Machine-learning estimates, not calculations

1. body-centered tetragonal In(110)/tetragonal Ti$_{5}$Se$_{4}$(110): ML-estimated r2SCAN+rVV10 work of interfacial separation 0.99 J m-2
2. Pnma YF3(101) on P-3m1 La2O3(0001): ML-estimated r2SCAN+rVV10 work of interfacial separation 1.24 J m-2
3. orthorhombic KO(110)/cubic SrSe(100): ML-estimated r2SCAN+rVV10 work of interfacial separation 0.39 J m-2
4. D03 LaMg$_{3}$(100)/bcc Cs(100): ML-estimated r2SCAN+rVV10 work of interfacial separation 0.46 J m-2
5. I4/mcm Zr2Ni(110) on Fm-3m HoS(100): ML-estimated r2SCAN+rVV10 work of interfacial separation 2.11 J m-2
6. monoclinic In$_{6}$S$_{7}$(101)/antifluorite Na$_{2}$O(110): ML-estimated r2SCAN+rVV10 work of interfacial separation 0.73 J m-2
7. tetragonal Ba$_{2}$Nb$_{5}$O$_{9}$(001)/α-Pt$_{2}$Si(100): ML-estimated r2SCAN+rVV10 work of interfacial separation 1.64 J m-2
8. rutile-type GeO$_{2}$(110) covered by Ce(001): ML-estimated r2SCAN+rVV10 (remark: this method failed a lab check: a work of adhesion's change between two substrates) work of separation (WoS) 2.82 J m-2
9. cubic SrS(100)/cubic RuGe(100): ML-estimated r2SCAN+rVV10 work of interfacial separation 0.99 J m-2
10. trigonal Ag$_{2}$F(01$\bar{1}$1)/rutile IrO$_{2}$(100): ML-estimated r2SCAN+rVV10 work of interfacial separation 1.91 J m-2
11. rock-salt TbAs(100)/rhombohedral MoB$_{2}$(10$\bar{1}$1): ML-estimated r2SCAN+rVV10 work of interfacial separation 2.38 J m-2
12. tetragonal Ta$_{2}$B(001)/tetragonal Y$_{2}$BiO$_{2}$(001): ML-estimated r2SCAN+rVV10 work of interfacial separation 2.79 J m-2
13. cubic Co$_{2}$MnSi(111)/hexagonal Ho(10$\bar{1}$1): ML-estimated r2SCAN+rVV10 work of interfacial separation 4.03 J m-2
14. P6422 TaSi2(0001) on P6/mmm YGa2(0001): ML-estimated r2SCAN+rVV10 work of interfacial separation 2.95 J m-2
15. tetragonal MnPd(110)/tetragonal AgAlSe$_{2}$(110): ML-estimated r2SCAN+rVV10 (remark: this method failed a lab check: work of separation) work of interfacial separation 1.5 J m-2
16. Fm-3m NiSi2(111) on R-3m Ba3As2O8(0001): ML-estimated r2SCAN+rVV10 (remark: this method failed a lab check: work of separation) work of interfacial separation 0.38 J m-2
17. cubic Laves phase HfMo$_{2}$(111)/cubic Si(111): ML-estimated r2SCAN+rVV10 (remark: this method failed a lab check: work of separation) work of interfacial separation 3.94 J m-2
18. tetragonal CuAu(110)/hexagonal Zr$_{5}$Ge$_{3}$(0001): ML-estimated r2SCAN+rVV10 work of interfacial separation 3.28 J m-2
19. tetragonal TaAs(103)/tetragonal Fe$_{2}$B(101): ML-estimated r2SCAN+rVV10 work of interfacial separation 2.54 J m-2
20. cubic CuCl(110)/orthorhombic AlInN$_{2}$(100) [wurtzite (11-20)]: ML-estimated r2SCAN+rVV10 work of interfacial separation 1.11 J m-2
21. fcc Pt(100)/tetragonal SmSF(001): ML-estimated r2SCAN+rVV10 (remark: this method failed a lab check: work of separation) work of interfacial separation 2.14 J m-2
22. cubic SrTl(110)/antifluorite K$_{2}$Te(111): ML-estimated r2SCAN+rVV10 (remark: this method failed a lab check: work of separation) work of interfacial separation 0.32 J m-2
23. R-3c Ga2O3(10-11) on R-3m B6O(10-11): ML-estimated r2SCAN+rVV10 work of interfacial separation 3.77 J m-2
24. pyrochlore Ca$_{2}$Ta$_{2}$O$_{7}$(110)/cubic LiI(110): ML-estimated r2SCAN+rVV10 work of interfacial separation 0.46 J m-2